To the reader: each result here is what a machine-learned model estimates the named functional would give, not a calculation or measurement. Some random noise has been added.

For the defect binding energy (pair and separate parts all uncharged, positive means bound) of zinc-blende ZnTe containing interstitial Ta and H occupying one Te site as nearest neighbours, estimated HSE06 yields about 1.5 eV.
Going by estimated HSE06, the pair dissociation energy (energy needed to split the neutral pair into isolated neutral defects) for Cl substituting for P as a nearest neighbour of substitutional Si on the P site in zinc-blende InP should be 1.4 eV.
For reference, the estimated HSE06 pair stabilization energy (energy saved by combining two neutral defects into a neutral complex) for the nearest-neighbour configuration of a single Sb atom replacing As and the vanadium interstitial in zinc-blende AlAs is about 0.30 eV.
With estimated HSE06, the binding energy (cost of moving the two defects far apart, all species neutral) for substitutional Ru on the Y site and one Nb atom in an interstitial position on neighbouring sites in Y2O3 (Ia-3) is about 4.6 eV.
What does estimated HSE06 give for the pair binding energy (energy of the isolated neutral defects minus that of the neutral pair) of an extra Cl atom between lattice sites adjacent to a single S interstitial in 4H-SiC? about 1.7 eV.
For reference, the estimated HSE06 binding energy (cost of moving the two defects far apart, all species neutral) for Ag at an interstitial site and the O_i defect on neighbouring sites in GaN is about 2.8 eV.
For Ti on the Si sublattice and a single Bi atom replacing C in adjacent positions in the SiC (F-43m) lattice, we find the estimated HSE06 binding energy (separated minus paired, all defects neutral) to be about 1.1 eV.
Estimated HSE06 | BN (P63/mmc) containing Si at a site normally held by N and the C interstitial as nearest neighbours (remark: all defects neutral) | defect-pair binding energy | 5.0 eV
